Estimated by a model fitted to DFT

With surrogate r²SCAN+rVV10, we obtain for an orthorhombic V2B3(010)/rhombohedral CaGa2As2(10-14) stack (remark: this method failed a lab check: work of separation) a W_sep of 2.17 J m-2. With surrogate r²SCAN+rVV10, we obtain for a cubic SiGe(110)/monoclinic Y2MoO6(110) stack a W_sep of 0.68 J m-2. With surrogate r²SCAN+rVV10, we obtain for a tetragonal V8N(100)/cubic SrTiO3(100) stack (remark: this method failed a lab check: work of separation) a W_sep of 2.94 J m-2. With surrogate r²SCAN+rVV10, we obtain for V(110) on CaO(110) (remark: this method failed a lab check: a work of adhesion's change between two substrates) a W_sep of 2.31 J m-2. With surrogate r²SCAN+rVV10, we obtain for a tetragonal AgIn5Se8(001)/cubic InAs(100) stack a W_sep of 0.63 J m-2. With surrogate r²SCAN+rVV10, we obtain for a cubic ZrRh3(100)/orthorhombic Sr2Ta2O7(010) stack (remark: this method failed a lab check: work of separation) a W_sep of 1.45 J m-2. With surrogate r²SCAN+rVV10, we obtain for a hexagonal ZrNi3(10-10)/tetragonal La2O2Te(102) stack (remark: this method failed a lab check: work of separation) a W_sep of 1.67 J m-2. With surrogate r²SCAN+rVV10, we obtain for Fm-3m VN(100) on I-4 ZnAl2Se4(001) (remark: this method failed a lab check: work of separation) a W_sep of 0.93 J m-2. Calculations on a tetragonal AgLaOS(102)/cubic CuI(110) stack with surrogate r²SCAN+rVV10 yield a W_sep of 0.57 J m-2. With surrogate r²SCAN+rVV10, we obtain for a rhombohedral MgCN2(01-12)/rhombohedral Fe2O3(10-11) stack a W_sep of 0.78 J m-2. Calculations on a W(110) (Im-3m)/trigonal CaI2(0001) stack with surrogate r²SCAN+rVV10 (remark: this method failed a lab check: work of separation) yield a W_sep of 0.26 J m-2. With surrogate r²SCAN+rVV10, we obtain for a cubic NdZn(110)/W(110) (Pm-3n) stack a W_sep of 3.61 J m-2.